Machine-learning estimates, not calculations

formula; functional; remark; separation work [J m⁻²]
Ti5Se4(100) covered by ScGe(010); surrogate r2SCAN+rVV10; -; 0.8
Cmcm ZrSi2(001) on I4/mmm MoSi2(001); surrogate r2SCAN+rVV10; -; 2.6
Sc3InN(110) covered by Pd2Ge(10-10); surrogate r2SCAN+rVV10; -; 3
P-6m2 ZrTe(10-11) on Fm-3m NaCl(100); surrogate r2SCAN+rVV10; this method failed a lab check: work of separation; 0.4
ScAlN2(100) [wurtzite (11-20)] covered by hexagonal Co(10-11); surrogate r2SCAN+rVV10; this method failed a lab check: work of separation; 2.4
AlF3(11-20) covered by WN(0001); surrogate r2SCAN+rVV10; this method failed a lab check: work of separation; 0.9
Fm-3m Co(111) on Fm-3m Rb2O(111); surrogate r2SCAN+rVV10; this method failed a lab check: work of separation; 0.7
I4/mmm Mn3Ga(001) on P-6m2 GaSe(0001); surrogate r2SCAN+rVV10; this method failed a lab check: work of separation; 0.9